Approximate values: calculated results with some random noise added.

Using approximate DFT-r2SCAN, we find that the E_seg (relative to bulk GaAs) for the AlAs/GaAs(001) heterojunction with an interfacial F interstitial (0.78×10¹⁴ cm⁻²) is -0.9 eV.
For As for Si in plane 2 (site 4, with 4 Si as neighbours) at a contact of amorphous Pt0.50Si0.50 on Si, sample 2, approximate r2SCAN (Ansatz, on VASP's structure) gives the ΔSBH for electrons as about -0.43 eV.
Our approximate DFT-HSE06 estimate of the pairing energy for neutral pair from neutral constituents (isolated defects minus complex) for N on O's site next to N on O's site in alpha-SnO (P4/nmm) is -0.34 eV.
System: Te in place of P at the interface of In0.5Al0.5P on In0.5Ga0.5P(001) (0.78×10¹⁴ per cm²); functional: approximate DFT-r2SCAN; E_seg (relative to bulk In0.5Ga0.5P): about 0.18 eV.
The short answer is that the approximate r2SCAN+rVV10 with HSE06 band edges VBO (CaSe − NiO) for Fm-3m CaSe(100) on Fm-3m NiO(100) is 1.27 eV.
Estimated minimum energy found with respect to the nearest pair for charge 0 and defect–defect distance 4.47 Å for a Mg-on-Ga substitution complexed with a Si-on-Ga substitution in beta-Ga2O3 (approximate DFT-r2SCAN): 0.41 eV.
For Fm-3m SnTe(100) on Imma SiB3(100), the VBO (SnTe − SiB3) expected from approximate r2SCAN+rVV10 with HSE06 band edges is 2.0 eV.
This section concerns ScOBr on SnO (remark: this method failed a lab check: barrier for holes), whose VBO (SnO − ScOBr) in approximate r2SCAN+rVV10 with HSE06 band edges is about 2.17 eV.
The predicted 2D migration barrier in the (0 0 1) plane for interstitial Fe diffusion in SiC (P63mc, 4H, q = +2) (remark: At the highest saddle the closed shell isn't the lowest electronic state; If the spin changes on the way, to 4 unpaired electrons, the barrier in r2SCAN could be as low as 2.48 eV; If the spin changes on the way, to 4 unpaired electrons, the barrier in HSE06 could be as low as 2.27 eV; If the spin changes on the way, to 2 unpaired electrons, the barrier in r2SCAN in the smaller cell could be as low as 2.63 eV), using approximate DFT-r2SCAN, is 3.48 eV.
The predicted VBO (HfS2 − CdCl2) for CdCl2 on HfS2 (remark: this method failed a lab check: barrier for holes), using approximate r2SCAN+rVV10 with HSE06 band edges, is 1.95 eV.
With exchange and correlation described by approximate DFT-HSE06, the pairing energy for neutral pair from neutral constituents (isolated defects minus complex) for F on O's site next to a vacancy of Sn in alpha-SnO (P4/nmm) is 1.2 eV.
Note on the Sn-on-Ge defect in atomic layer 2 (site 4, next to 2 Ge and 2 Si atoms) of the Si0.5Ge0.5/amorphous Ni0.50(Si,Ge)0.50 junction, sample 2: E_seg (bulk → site) with approximate r2SCAN (VASP, unrelaxed, k points: 4, spin orbit: False) is about -0.07 eV.
Question: For a Be-on-Ga substitution complexed with an O-on-N substitution in alpha-GaN, what is the minimum energy found with respect to the nearest pair for charge 0 and defect–defect distance 3.23 Å in approximate DFT-r2SCAN? Answer: 0.5 eV.
The approximate DFT-r2SCAN result for the E_seg at the most stable site of a solid solution of zirconium in palladium at a temperature of 850 K is 0.0 eV.
The approximate DFT-HSE06 pairing energy for neutral pair from neutral constituents (isolated defects minus complex) for a Mg-on-Al substitution complexed with a N-on-O substitution in sapphire (Al2O3) is 1.5 eV.
Within approximate r2SCAN (Ansatz, unrelaxed, k points: 4), the ΔSBH for electrons for boron replacing silicon at site 2 (surrounded by 1 Zr and 3 Si) in atomic plane 1 of sample 3 of an amorphous Zr0.50Si0.50 contact on silicon comes to 0.18 eV.
What does approximate DFT-r2SCAN give for the E_seg (relative to bulk Si0.5Ge0.5) of the Si0.5Ge0.5/Si(001) interface containing O interstitials (0.84×10¹⁴ cm⁻²) (remark: the alloy is an ordered stand-in)? about 0.06 eV.
